formula & symmetry & system & theory & remark & result \\
\hline
CoY2O4 & Fd-3m & - & ML-DFT-r2SCAN & without LO-TO splitting & maximum zone-center phonon frequency (no LO-TO splitting) 584 cm-1 \\
lanthanum titanium trioxide (LaTiO$_3$) & #221 & (110) face & ML-DFT-r2SCAN & - & work function 2.89 eV \\
Y$_2$Hf$_2$O$_5$Te$_2$ & #139 & substitutional Nb on the Hf site & ML-r²SCAN with HSE06 band edges & further charges may be stable & trap level E$_t$ − E$_v$ (0/−) 1.75 eV \\
cubic Rb$_2$S(111)/cubic ZrO$_2$(110) interface & - & - & ML-r²SCAN+rVV10 & this method failed a lab check & interface separation energy 0.63 J m⁻² \\
Gd$_3$Si$_5$/GaAs(110) metal-semiconductor junction & - & - & ML-DFT-r2SCAN & - & specific interface energy γ$_i$ -0.19 J m⁻² \\
melt-quenched amorphous GeTeSe (atomic ratio Ge:Te:Se = 51:42:7) & - & - & ML-r²SCAN+rVV10 & a learned potential made the glass & E$_{form}$ 0.05 eV per atom \\
Y5Bi4Ge & I4/mmm & (110) surface & ML-r²SCAN+rVV10 & - & surface energy γ 0.79 J m⁻² \\
Y$_3$MoIn$_3$Si$_2$ & #189 & - & ML-DFT-r2SCAN & - & formation enthalpy -0.49 eV per atom \\